Surrogate-model predictions

| formula | method | remark | work of separation [J/m²] |
|---|---|---|---|
| Pm-3m HoTl(100) on R-3 ZnTiO3(10-14) | ML-r²SCAN+rVV10 | this method failed a lab check: work of separation | 2.9 |
| film of cubic boron phosphide (111)A on orthorhombic AlInN2(010) [wurtzite (10-10)] | ML-r²SCAN+rVV10 | - | 3.4 |
| film of hexagonal silicon nitride (10-10) on rhombohedral La2GeI2(0001) | ML-r²SCAN+rVV10 | - | 0.3 |
| film of L12 TmIn3(100) on CrB-type tantalum monoboride (111) | ML-r²SCAN+rVV10 | - | 2.9 |
| film of tetragonal copper indium sulfide (101) on trigonal calcium magnesium nitride (10-11) | ML-r²SCAN+rVV10 | - | 0.9 |
| film of B2 HoHg(100) on tetragonal Zr3GeO8(001) | ML-r²SCAN+rVV10 | this method failed a lab check: work of separation | 3.6 |
| titanium monoboride (101) (FeB type)/lead(111) interface | ML-r²SCAN+rVV10 | this method has passed no lab check, and failed one on pairs that react | 1.9 |
| yttrium fluoride (111) (β-YF3 type)/titanium(0001) interface | ML-r²SCAN+rVV10 | this method failed a lab check: a work of adhesion's change between two substrates | 1.3 |
| film of hexagonal tungsten carbide (10-10) on cubic copper(I) iodide (100) | ML-r²SCAN+rVV10 | this method failed a lab check: work of separation | 1.1 |
| P42/mnm IrO2(100) on P4/nmm TaMoN(001) | ML-r²SCAN+rVV10 | - | 3 |
| film of face-centered cubic palladium(111) on tetragonal SrCu2O2(100) | ML-r²SCAN+rVV10 | this method failed a lab check: work of separation | 1.8 |
| film of cubic Nb3Pt(111) on cubic barium fluoride (111) | ML-r²SCAN+rVV10 | this method failed a lab check: work of separation | 1.5 |
| film of cubic lutetium monosulfide (100) on cubic beryllium selenide (100) | ML-r²SCAN+rVV10 | this method failed a lab check: work of separation | 1.2 |
| Cmcm HfGe2(010) on Fd-3m LiGa(111) | ML-r²SCAN+rVV10 | - | 1.5 |
| film of face-centered cubic platinum(110) on rhombohedral indium fluoride (01-12) | ML-r²SCAN+rVV10 | this method failed a lab check: work of separation | 0.9 |
| film of tetragonal molybdenum dioxide (001) on tetragonal Nb4N5(001) | ML-r²SCAN+rVV10 | - | 2.4 |